Properties predicted by machine learning for known or invented materials (not calculations).

a-Si0.9Lu0.1O1.95 in contact with InAs; ML-r²SCAN with hybrid band edges (remark: a learned potential made the glass; this method failed a lab check); conduction-edge offset (Si0.9Lu0.1O1.95 minus InAs): 4.90 eV
a-Hf0.8Tb0.2O1.9 in contact with GaN; ML-r²SCAN with hybrid band edges (remark: a learned potential made the glass; this method failed a lab check; 4f levels left out); conduction-edge offset (Hf0.8Tb0.2O1.9 minus GaN): 1.82 eV
amorphous Nb0.5Sc0.5O1.22N0.52 on 4H-SiC; ML-r²SCAN with hybrid band edges (remark: a learned potential made the glass; this method failed a lab check); conduction-edge offset (Nb0.5Sc0.5O1.22N0.52 minus 4H-SiC): -0.71 eV
a-Zn0.8Sc0.2O1.1 in contact with GaN; ML-r²SCAN with hybrid band edges (remark: a learned potential made the glass; this method failed a lab check); conduction-edge offset (Zn0.8Sc0.2O1.1 minus GaN): -0.19 eV